Estimated by a model fitted to DFT

a Ga₂O₃ (01-12) (R-3c)/BaWO₄ (101) (I4₁/a) stack was studied in surrogate r2SCAN+rVV10, where its work of separation equals 0.8 J/m². Within surrogate r2SCAN+rVV10, P4/mbm Mo3B2(110) on P63/mmc Ru(10-10) is found to have a work of separation of 6.09 J/m². a Pt₂Si₃ (0001) (P6₃/mmc)/YB₂ (10-11) (P6/mmm) stack was studied in surrogate r2SCAN+rVV10, where its work of separation equals 3.11 J/m². Within surrogate r2SCAN+rVV10, Cmcm FeAl6(100) on Fm-3m PtIn2(110) is found to have a work of separation of 2.05 J/m². a Pm (0001) (P6₃/mmc)/ZrGe (110) (Pnma) stack was studied in surrogate r2SCAN+rVV10, where its work of separation equals 2.42 J/m². Within surrogate r2SCAN+rVV10, an YAg (100) (Pm-3m)/Cu₆Sn₅ (001) (C2/c) stack is found to have a work of separation of 2.85 J/m². Within surrogate r2SCAN+rVV10, a TaSi₂ (0001) (P6₄22)/YB₆ (110) (Pm-3m) stack is found to have a work of separation of 3.13 J/m². Within surrogate r2SCAN+rVV10, Ru (0001) bonded to ReB₂ (10−10) (rhenium diboride type) (remark: this method has passed no lab check, and failed one on pairs that react) is found to have a work of separation of 5.26 J/m².